Estimated by a model fitted to DFT

| Compound | Space group | Case | Method | Remark | Result |
|---|---|---|---|---|---|
| monoclinic HfO2 | P21/c | Ta in place of one Hf atom paired with a Mn_i interstitial | ML-predicted HSE06 | shallow levels aren't counted | location of ε(+5/+4) above the valence band edge 1.19 eV |
| diamond | - | interstitial Cu next to interstitial O | surrogate HSE06 | shallow levels aren't counted | transition level above valence band (+1/-1) 2.83 eV |